tetragonal Fe2OTe3Zn2 (P-4m2, #115); ML-r²SCAN and PBEsol+U; optical permittivity ε_opt: 11.0
Fe2NiPd4Cu (P4mm); ML-r2SCAN; rigidity modulus: 63 GPa
monoclinic AgGa4La2Zn3 (Cm, #8); ML-r2SCAN; ΔHf: -0.52 eV atom⁻¹
Hf0.66Si0.26B0.08O0.586N0.916 glass; ML-r2SCAN (remark: a learned potential made the glass); ε(0): 18.7
PbPt on a SiO2 substrate; ML-r2SCAN (remark: a learned potential made the glass); work of separation W_sep without relaxation: 0.09 J/m2
monoclinic O11SrZr5 (C2/m, #12); ML-HSE06, on the structure from r²SCANh; high-frequency dielectric constant (HSE06): 3.91
Mg2Cu6B (Fm-3m); ML-r2SCAN; plasma frequency ωp: 6.54 eV
hexagonal As2Mn2TiY (P63/mmc, #194); ML-r2SCAN; plasma frequency ωp: 2.27 eV
CuS2(110) on a BiFeO3(11-20) substrate; ML-r²SCAN+rVV10 with HSE06 band edges (remark: this method failed a lab check); φBn: 1.40 eV
Te0.55Hf0.45O1.263N0.491 glass; ML-r²SCAN+rVV10 (remark: a learned potential made the glass); elastic modulus: 83 GPa
tetragonal BiPt5Zn (P4/mmm, #123); ML-r2SCAN; K0: 183 GPa
orthorhombic AuPS (Pnma, #62); ML-r2SCAN; rigidity modulus: 16.7 GPa